{"formula": "Au2InAlS4", "sg": "Cmcm", "case": "(110) surface", "xc": "ML-r2SCAN+rVV10", "surface energy γ [J m⁻²]": 0.35}
{"formula": "Cu3Au (111)/1L-SnO", "xc": "ML-r2SCAN+rVV10", "unrelaxed work of separation W_sep [J m⁻²]": 1.19}
{"formula": "Mg2AlTaO6", "sg": "Fm-3m", "case": "tantalum-site zinc (ZnTa)", "xc": "ML-r2SCAN with HSE06 band edges", "remark": "further charges may be stable", "(0/1-) acceptor level above the valence band [eV]": 0.95}
{"formula": "non-crystalline Si0.51La0.42Ti0.07O1.79", "xc": "ML-hybrid DFT (HSE06)", "remark": "a learned potential made the glass", "predicted E_gap (incl. tail states) [eV]": 5.12}
{"formula": "Sc3RhC3", "sg": "Cmcm", "xc": "ML-hybrid DFT (HSE06)", "predicted bandgap [eV]": 0.00}
{"formula": "amorphous Ta48La24Si18Ti10 oxide", "xc": "an ML model of a learned potential", "density [g/cm³]": 5.93}
{"formula": "Gd3V4FeO16", "sg": "C2/m", "xc": "ML-r2SCAN+rVV10", "me* [m0]": 8.3}
{"formula": "NAgO3", "sg": "R-3c", "case": "C on N's site", "xc": "ML-r2SCAN with HSE06 band edges", "remark": "further charges may be stable", "(0/1-) acceptor level above the valence band [eV]": 1.49}